Rough figures, taken from calculations and perturbed at random.

For the Y_Sn–F_O center in α-tin(II) oxide (remark: F_O–Y_Sn(0) has rearranged away from the named sites), the metastable transition level ε(+/0) measured from the VBM at the approximate hybrid DFT (HSE06) level of theory is about 0.24 eV.
Applied to the V_Hf–Nb_Hf center in monoclinic hafnium(IV) oxide (P2_1/c) (remark: the host may rearrange around Nb_Hf–v_Hf(+1); the host may rearrange around Nb_Hf–v_Hf(0); Nb_Hf–v_Hf can rearrange into a lower defect), approximate DFT (r2SCAN) gives the metastable transition level ε(+/0) measured from the VBM as about 1.44 eV.
Applied to the Li_Ga–C_O center in β-gallium sesquioxide (C2/m), approximate hybrid DFT (HSE06) gives the metastable transition level ε(3+/2+) measured from the VBM as 2.11 eV.
The approximate DFT (r2SCAN) result for the metastable transition level ε(3-/4-) measured from the VBM of the V_Al–Ge_Al center in corundum (aluminum(III) oxide) (remark: Ge_Al–v_Al(-4) may not be converged; Ge_Al–v_Al can rearrange into a lower defect) is 5.13 eV.
For the metastable transition level ε(3+/2+) measured from the VBM of the N_O–F_O center in ordered Hf0.5Zr0.5O2 (Pc, ordered alloy), approximate DFT (r2SCAN) yields 0.39 eV.
